Estimates, from a fitted model

Columns: ML-estimated energy of formation [eV/atom]; ML-estimated volume per atom [Å³]
UCd3 | -0.06, 23
PuS2 | -1.86, 21
K2Ca2UPt3O12 | -2.00, 13.9
Fddd U2GeH4O10 | -2.24, 12.8
ThZr2O6 | -3.92, 12.9
La4PuB4Br5Cl2 | -1.64, 24
Ia-3d In2.94U0.06Zn5O12 | -1.71, 11.9
I4/mmm PuCl2 | -2.36, 26
NaAcRb2Cl6 | -2.48, 32
Ca3ThO5 | -3.54, 14.8
LiNpFe6O12 | -1.99, 11.0
Cs2LiPuBr6 | -2.04, 35
ThCo3 | -0.20, 15.4
CsCr2UReO10 | -2.43, 15.0